Formula	Space group	System	Functional	Remark	Result
W (100) (Im$\bar{3}$m)/MoS$_2$ (0001) (P6$_3$/mmc) Schottky contact	-	-	ML-r2SCAN+rVV10 with HSE06 band edges	this method failed a lab check	electron barrier 0.65 eV
V$_3$Mn$_8$Al	P3m1, No. 156	(11$\bar{2}$1) face	ML-r²SCAN	-	adsorption energy of N by r2SCAN -2.23 eV